We used a machine-learned model to estimate what the named method would give for every value below; these are not calculations or measurements. Some random noise has been added.

For the TiN (001)-on-Mo-terminated A15-type Mo3Si (110) interface carrying 12.9 atoms/nm² of Cl (remark: not checked against measurements), we find the ML-DFT (r2SCAN) work of separation to be about 1.2 J/m².
Using ML-r2SCAN+rVV10, we find that the relaxed film-substrate work of separation for TiSi2 (001) (C54 type) covered first with F impurities at 1.4e15 cm⁻² and then with Sb (0001) (remark: this method has passed no lab check, and failed one on pairs that react) is 0.6 J/m².
We consider the Ru (0001)/rock salt-type SrO (001) boundary decorated with H at 7.6 atoms per nm² (remark: not checked against measurements), for which the ML-DFT (r2SCAN) relaxed interfacial work of separation is 0.6 J/m².
For the Mg (0001)/FeB-type TiB (210) junction incorporating 1/3 ML of O (remark: this method has passed no lab check, and failed one on pairs that react), we find the ML-r2SCAN+rVV10 relaxed separation work to be 1.62 J/m².
Using ML-r2SCAN+rVV10, we find that the relaxed work of separation (impurity left on the energetically preferred surface) for the interface between TiN (001) and Al-terminated 211 MAX-type Ti2AlC (0001) containing H at an areal density of 11.4 nm^-2 (remark: this method has passed no lab check, and failed one on pairs that react) is about 1.21 J/m².
The ML-DFT (r2SCAN) result for the interfacial work of separation of the Sn (100)/MnP-type PtSi (111) interface with an amount of Si equivalent to 1 ML (remark: not checked against measurements) is 0.8 J/m².
The short answer is that the ML-r2SCAN+rVV10 relaxed interfacial work of separation for an interface holding N at a coverage of 1/3 ML between RuAl (110) and MnP-type NiGe (011) (remark: this method has passed no lab check, and failed one on pairs that react) is about 1.7 J/m².
For Sb (0001) on TiO2 (110) (rutile type) with 7.3e14 atoms/cm² of Cl between them (remark: not checked against measurements), the relaxed work of adhesion at the ML-DFT (r2SCAN) level of theory is about 0.10 J/m².
With the ML-r2SCAN+rVV10 functional, the interfacial work of separation (both surfaces relaxed, impurity retained by the one that binds it more strongly) for Cu (001) on anti-anatase-type Mo2N (001) with Mg at a coverage of 0.62 ML between them (remark: this method has passed no lab check, and failed one on pairs that react) works out to 2.5 J/m².
We consider an interface holding H impurities at 1.0e15 cm⁻² between Ag (001) and rutile-type IrO2 (101) (remark: this method has passed no lab check, and failed one on pairs that react), for which the ML-r2SCAN+rVV10 relaxed separation work (lower of the values for leaving the impurity on the film or on the substrate) is 1.36 J/m².
